Machine-learning estimates, not calculations

Calculations on the interface between Ag(001) and RuSi(110) (caesium chloride type) with estimated r2SCAN+rVV10 (remark: this method has passed no lab check, and failed one on pairs that react) yield a work of separation of 2.3 J/m².

Calculations on cubic HoTl(111)/cubic V3Ge(110) with estimated r2SCAN+rVV10 yield a work of separation of 3.3 J/m².

With estimated r2SCAN+rVV10, we obtain for hexagonal TiSe(10-10)/orthorhombic Cr3C2(001) a work of separation of 2.7 J/m².

Calculations on cubic CuI(110)/orthorhombic LaInO3(100) with estimated r2SCAN+rVV10 yield a work of separation of 0.8 J/m².

With estimated r2SCAN+rVV10, we obtain for P212121 Ag2SiO3(011) on R-3m RbTbS2(10-14) a work of separation of 1.2 J/m².

With estimated r2SCAN+rVV10, we obtain for C2/m Ni3Sn4(20-1) on P-3m1 MgCl2(0001) (remark: this method failed a lab check: work of separation) a work of separation of 0.2 J/m².

Calculations on tetragonal CuInTe2(001)/cubic SrTiO3(100) with estimated r2SCAN+rVV10 yield a work of separation of 0.4 J/m².

Calculations on cubic Ir(110)/rhombohedral InSe(0001) with estimated r2SCAN+rVV10 (remark: this method failed a lab check: work of separation) yield a work of separation of 1.5 J/m².

Calculations on Pm-3m ErMg(111) on Pbcm PbO(100) with estimated r2SCAN+rVV10 (remark: this method failed a lab check: work of separation) yield a work of separation of 1.4 J/m².

With estimated r2SCAN+rVV10, we obtain for rhombohedral B13C2(0001)/cubic CaS(100) (remark: this method failed a lab check: work of separation) a work of separation of 0.9 J/m².

Calculations on P4/mcc TaTe4(100) on Fm-3m CaO(100) with estimated r2SCAN+rVV10 (remark: this method failed a lab check: work of separation) yield a work of separation of 0.4 J/m².

Calculations on the interface between Hf(0001) and Si3N4(10−10) (α-silicon nitride structure) with estimated r2SCAN+rVV10 (remark: this method failed its lab check) yield a work of separation of 3.5 J/m².

Calculations on hexagonal Nb4AlC3(0001)/hexagonal MoTe2(0001) with estimated r2SCAN+rVV10 (remark: this method failed a lab check: work of separation) yield a work of separation of 1.7 J/m².

With estimated r2SCAN+rVV10, we obtain for Cmcm CaAg(111) on P63mc BeO(11-20) (remark: this method failed a lab check: work of separation) a work of separation of 0.5 J/m².

With estimated r2SCAN+rVV10, we obtain for W(100) [Im-3m]/rhombohedral Bi2Te2Se(0001) (remark: this method failed a lab check: work of separation) a work of separation of 2.3 J/m².

Calculations on orthorhombic YGe3(010)/orthorhombic Sn2S3(101) with estimated r2SCAN+rVV10 (remark: this method failed a lab check: work of separation) yield a work of separation of 1.5 J/m².